These calculated values have been blurred a little, so none is exact.

With exchange and correlation described by approximate r2SCAN, the segregation energy relative to bulk silicon for interstitial Li at the Si/Si0.75Ge0.25(001) interface (1.66×10¹⁴ cm⁻²) (remark: the alloy is an ordered stand-in) is -0.08 eV.
If you need the W_sep for the CdF2(111)/Rh(001) interface (remark: this method failed a lab check: a work of adhesion's change between two substrates), approximate r2SCAN+rVV10 gives 0.47 J/m².
For Mg replacing Al or Ga at the interface of AlAs grown on GaAs(001) (1.56×10¹⁴ cm⁻²), the site-energy difference ΔE (AlAs interior − GaAs interior) expected from approximate HSE06 is about 0.18 eV.
According to approximate HSE06, the (0/−) defect level above the top of the valence band for the N_{P}-H_{i} complex in gallium phosphide equals 2.08 eV.
Applied to the junction between Hg0.25Zn0.75S0.125Te0.875 and ZnTe on GaSb(001), approximate HSE06+SOC gives the conduction band step from Hg0.25Zn0.75S0.125Te0.875 to ZnTe as 0.75 eV.
Modelling vacancy-mediated Ta diffusion on the Ag sublattice in silver (remark: The lowest form has the vacancy as far from the guest as the definition allows, so they may repel, and be kept together only by the definition) with approximate r2SCAN, one finds that the solute-vacancy binding energy (positive when binding is favorable) is about 0.1 eV.
For reference, the approximate r2SCAN segregation energy relative to bulk silicon for interfacial Cu_i in Si0.75Ge0.25/Si(110) (0.6×10¹⁴ cm⁻²) (remark: the alloy is an ordered stand-in) is -0.1 eV.
Applied to interfacial H_i in GaAs/Ge(001) (1.55×10¹⁴ cm⁻²) (remark: another sort of site lies lower), approximate r2SCAN gives the interstitial site energy in the bulk-like region of GaAs, referenced to the main interfacial site as 0.4 eV.
In this work, the conduction band step from La2Hf2O7 to LaAsTe for Pnma LaAsTe(101) on Fd-3m La2Hf2O7(110) at the approximate r2SCAN+rVV10 with HSE06 band edges level is -1.7 eV.
The energy of segregation to the interface from within AlAs that approximate r2SCAN assigns to the AlAs/GaAs(001) heterojunction with an interfacial P_As defect (1.56×10¹⁴ cm⁻²) is about 0.0 eV.
For vacancy-mediated Ca diffusion on the Al sublattice in aluminum nitride (net charge -4) (remark: The guest and the vacancy have formal charges of one sign, so they may repel, and be kept together only by the definition), the highest TS energy among impurity hops expected from approximate r2SCAN is 0.8 eV.
System: orthorhombic Si2N2O(110) on a rhombohedral Ga2O3(01-12) substrate; functional: approximate r2SCAN+rVV10 with HSE06 band edges; valence band step from Ga2O3 to Si2N2O: about 0.77 eV.
This section concerns interstitial Li at the Ge/Si(110) interface (0.8×10¹⁴ cm⁻²), whose segregation energy relative to bulk germanium in approximate r2SCAN is about 0.0 eV.
The approximate r2SCAN number for the minimum segregation energy of As dissolved in Co (hcp) at 650 K is -0.20 eV.
If you need the change in the band discontinuities ΔEv and ΔEc (Al0.25Ga0.75N minus GaN) for B in place of Al or Ga at the interface of Al0.25Ga0.75N on GaN(0001) (0.71×10¹⁴ per cm²), approximate r2SCAN gives about 0.00 eV.
The predicted valence band step from TiNBr to ZrNBr for a vertical TiNBr/ZrNBr heterostructure of monolayers (remark: this method failed a lab check: barrier for holes), using approximate r2SCAN+rVV10 with HSE06 band edges, is about -0.38 eV.
Approximate PBE0 predicts the (3+/2+) defect level above the top of the valence band for the N_{O}-V_{O} complex in zircon-type ZrSiO4 to be about 1.98 eV.
For reference, the approximate r2SCAN (2+/+) defect level above the top of the valence band for the F_{C}-V_{C} complex in 4H-silicon carbide (P63mc) is 1.45 eV.
